Rough figures, taken from calculations and perturbed at random

With approximate HSE06, we obtain for In on Ga's site next to interstitial Ga in β-Ga2O3 [C2/m] an association energy (positive = bound) for n-type limit, EF = Ec of 0.54 eV. With approximate HSE06, we obtain for the complex formed by the Zn vacancy and a H interstitial in wurtzite ZnO [P63mc] an association energy (positive = bound) for neutral defects of 4.31 eV. Calculations on Mg on Hf's site next to a vacancy of O in HfO2 [Pca21] with approximate HSE06 yield an association energy (positive = bound) for (Mg_{Hf}–V_{O}) (q = -4) from Mg_{Hf} (q = -2) + V_{O} (q = -2) of -0.79 eV. With approximate HSE06, we obtain for the complex formed by a W-for-Hf substitution and the Zr vacancy in ZrHfO4 [Pc] (ordered arrangement of the alloy atoms) (remark: some electrons of W_Hf–v_Zr(-8) may be the host's own; W_Hf–v_Zr(-8) may not be converged; the host may rearrange around W_Hf–v_Zr(-8); some electrons of W_Hf(-4) may be the host's own; v_Zr can rearrange into a lower defect; a level of W_Hf–v_Zr may be missing) an association energy (positive = bound) for (W_{Hf}–V_{Zr}) (q = -8) from W_{Hf} (q = -4) + V_{Zr} (q = -4) of -1.48 eV. With approximate HSE06, we obtain for the complex formed by an Al-for-Si substitution and a F-for-O substitution in α-quartz SiO2 an association energy (positive = bound) for (Al_{Si}–F_{O}) (q = 0) from Al_{Si} (q = -1) + F_{O} (q = +1) of 2.38 eV. With approximate HSE06, we obtain for the complex formed by an Al-for-Si substitution and an Al-for-Si substitution in zircon-type HfSiO4 (remark: the host may rearrange around Al_Si–Al_Si(+2)) an association energy (positive = bound) for p-type limit, EF = Ev of 1.06 eV. With approximate HSE06, we obtain for the complex formed by an As-for-Si substitution and a Sb-for-Si substitution in zinc-blende SiGe [F-43m] (ordered arrangement of the alloy atoms) an association energy (positive = bound) for (As_{Si}–Sb_{Si}) (q = +2) from As_{Si} (q = +1) + Sb_{Si} (q = +1) of -0.81 eV. Calculations on the complex formed by a C-for-O substitution and a Mg-for-Zr substitution in monoclinic ZrO2 [P21/c] with approximate HSE06 (remark: the host may rearrange around C_O–Mg_Zr(+6); C_O–Mg_Zr(+6) may not be converged; C_O(+6) may not be converged) yield an association energy (positive = bound) for (C_{O}–Mg_{Zr}) (q = +6) from C_{O} (q = +6) + Mg_{Zr} (q = 0) of 1.55 eV. Calculations on the complex formed by an O-for-N substitution and a H interstitial in 2H-AlN with approximate HSE06 yield an association energy (positive = bound) for neutral defects of 4.04 eV. With approximate HSE06, we obtain for the complex formed by a Zn-for-Al substitution and a Zn-for-Al substitution in sapphire (Al2O3) an association energy (positive = bound) for neutral defects of 0.6 eV. Calculations on the complex formed by a substitutional P impurity and a single vacancy in cubic diamond (C) with approximate HSE06 yield an association energy (positive = bound) for p-type limit, EF = Ev of 2.52 eV. Calculations on the complex formed by a Be-for-Si substitution and a Be-for-Si substitution in 4H-SiC with approximate HSE06 (remark: Be_Si–Be_Si can rearrange into a lower defect) yield an association energy (positive = bound) for (Be_{Si}–Be_{Si}) (q = -2) from Be_{Si} (q = -1) + Be_{Si} (q = -1) of -0.48 eV.